IrAuZn2 [Cmmm] by ML-r2SCAN => sunlight absorbed by an opaque piece 39.5 %
Ti4MoCo5 [P4/mmm] by ML-r2SCAN => sunlight absorbed by an opaque piece 46.1 %
Ni7InTe2 [I4/mmm] by ML-r2SCAN => sunlight absorbed by an opaque piece 35.2 %
Ca2ScCuSb4 [P2/m] by ML-r²SCAN+rVV10 => sunlight absorbed by an opaque piece 47.6 %
CoVSe2 [P-4m2] by ML-r²SCAN+rVV10 => sunlight absorbed by an opaque piece 63.4 %
ScHf6Zr [Amm2] by ML-r2SCAN => sunlight absorbed by an opaque piece 42.0 %
AgGa3Au2 [C2/m] by ML-r2SCAN => sunlight absorbed by an opaque piece 23.5 %
Ta4GeB [P4/mcc] by ML-r2SCAN => sunlight absorbed by an opaque piece 44.5 %
Mg3IrAl3Hf2 [P3] by ML-r2SCAN => sunlight absorbed by an opaque piece 40.8 %
Y2InBi [Cmcm] by ML-r²SCAN+rVV10 => sunlight absorbed by an opaque piece 55.2 %
Y5Al2Pb [I4/mcm] by ML-r2SCAN => sunlight absorbed by an opaque piece 46.6 %
ZrPd5Zn6 [Pa-3] by ML-r2SCAN => sunlight absorbed by an opaque piece 37.5 %